Estimated by a model fitted to DFT

According to ML-estimated r2SCAN+rVV10, P4/mmm TiAl(001) on Pm-3m TmAu(100) has a work of separation per unit area of 3.49 J/m².
According to ML-estimated r2SCAN+rVV10, the Im-3m Ra(110)/I-42d CuAlS2(110) interface (remark: this method failed a lab check: work of separation) has a work of separation per unit area of 0.97 J/m².
At the ML-estimated r2SCAN+rVV10 level, Ga(010) on SrMoO4(001) (scheelite structure) (remark: this method failed a lab check: a work of adhesion's change between two substrates) shows an interface separation energy of 0.33 J/m².
At the ML-estimated r2SCAN+rVV10 level, the I41md TaP(101)/Cmcm BaZnOS(010) interface (remark: this method failed a lab check: work of separation) shows a work of separation per unit area of 0.79 J/m².
According to ML-estimated r2SCAN+rVV10, the P21/m ZrTe3(001)/I-4 ZnIn2Te4(100) interface (remark: this method failed a lab check: work of separation) has a work of separation per unit area of 0.24 J/m².
At the ML-estimated r2SCAN+rVV10 level, the Im-3m Nb(110)/Pnma PtGe(101) interface shows a work of separation per unit area of 4.02 J/m².
At the ML-estimated r2SCAN+rVV10 level, the P63/mmc Ti2InN(10-10)/Pm-3m LaSn3(100) interface shows a work of separation per unit area of 1.46 J/m².
At the ML-estimated r2SCAN+rVV10 level, Sr(001) deposited on V-terminated aluminium diboride-structured VB2(0001) (remark: this method has passed no lab check, and failed one on pairs that react) shows an interface separation energy of 1.61 J/m².
According to ML-estimated r2SCAN+rVV10, the Cmcm ScGe2(010)/Pm-3m RbCaF3(110) interface (remark: this method failed a lab check: work of separation) has a work of separation per unit area of 1.03 J/m².
According to ML-estimated r2SCAN+rVV10, the Pm-3m ThTe(110)/P-3m1 Ti2O(01-11) interface has a work of separation per unit area of 2.07 J/m².
According to ML-estimated r2SCAN+rVV10, the P-3m1 SnS2(0001)/Pnma CaTiO3(010) interface has a work of separation per unit area of 0.47 J/m².
According to ML-estimated r2SCAN+rVV10, Ir(001) deposited on Si-terminated W5Si3-structured W5Si3(110) (remark: this method has passed no lab check, and failed one on pairs that react) has an interface separation energy of 4.72 J/m².
At the ML-estimated r2SCAN+rVV10 level, P4/mmm TiAl(101) on P6/mmm BaAg5(10-10) shows a work of separation per unit area of 2.1 J/m².
According to ML-estimated r2SCAN+rVV10, Sr(111) on AlF3(11−20) (rhombohedral trifluoride structure) (remark: this method failed a lab check: a work of adhesion's change between two substrates) has an interface separation energy of 0.64 J/m².
According to ML-estimated r2SCAN+rVV10, the Fm-3m CoSi2(110)/R-3m KErTe2(10-14) interface (remark: this method failed a lab check: work of separation) has a work of separation per unit area of 0.95 J/m².
According to ML-estimated r2SCAN+rVV10, Al(111) deposited on Sr-terminated cubic perovskite-structured SrVO3(001) (remark: this method has passed no lab check, and failed one on pairs that react) has an interface separation energy of 0.86 J/m².
At the ML-estimated r2SCAN+rVV10 level, the Pm-3m YbIn(110)/P3121 BeF2(10-10) interface (remark: this method failed a lab check: work of separation) shows a work of separation per unit area of 1.22 J/m².
According to ML-estimated r2SCAN+rVV10, the P63/mmc Pm(0001)/Fm-3m BaS(100) interface (remark: this method failed a lab check: work of separation) has a work of separation per unit area of 0.9 J/m².
According to ML-estimated r2SCAN+rVV10, P-62m Pt2Ge(11-21) on Fm-3m Co(100) has a work of separation per unit area of 3.61 J/m².
At the ML-estimated r2SCAN+rVV10 level, the Fd-3m Lu2Ti2O7(110)/Pnma ScAlO3(100) interface shows a work of separation per unit area of 1.46 J/m².
According to ML-estimated r2SCAN+rVV10, the P4/nmm PaAs2(001)/Pnma SrNbO3(010) interface has a work of separation per unit area of 1.8 J/m².
According to ML-estimated r2SCAN+rVV10, P4/nmm TaMoN(001) on P4/nmm LaOCl(001) (remark: this method failed a lab check: work of separation) has a work of separation per unit area of 0.53 J/m².
According to ML-estimated r2SCAN+rVV10, the Pnna GeAsSe(001)/P-31m CdAs2O6(10-10) interface has a work of separation per unit area of 0.45 J/m².
According to ML-estimated r2SCAN+rVV10, the P21/c MoO2(100)/P63/mmc Sr(0001) interface has a work of separation per unit area of 2.2 J/m².
According to ML-estimated r2SCAN+rVV10, the Im-3m Fe(100)/Pm-3m HoRh(110) interface has a work of separation per unit area of 3.29 J/m².
According to ML-estimated r2SCAN+rVV10, Pm-3m PrHg(110) on P63/mmc Ru(10-11) has a work of separation per unit area of 3.48 J/m².
At the ML-estimated r2SCAN+rVV10 level, the P6/mmm YbSi2(11-21)/Cmcm Nb2B3(010) interface shows a work of separation per unit area of 3.41 J/m².
According to ML-estimated r2SCAN+rVV10, the Fm-3m RbF(100)/F-43m GaP(110) interface has a work of separation per unit area of 0.23 J/m².
According to ML-estimated r2SCAN+rVV10, the Pm-3m LaPd3(100)/P-6m2 WC(10-10) interface has a work of separation per unit area of 3.82 J/m².
According to ML-estimated r2SCAN+rVV10, F-43m ZnSe(100) on Pm-3m ScF3(100) has a work of separation per unit area of 0.87 J/m².
At the ML-estimated r2SCAN+rVV10 level, Ni(001) deposited on lithiophosphate-structured Li3PO4(110) (remark: this method failed a lab check: a work of adhesion's change between two substrates) shows an interface separation energy of 0.72 J/m².
According to ML-estimated r2SCAN+rVV10, the Fm-3m Co2FeAl(111)/Pnma NiGe(011) interface has a work of separation per unit area of 3.42 J/m².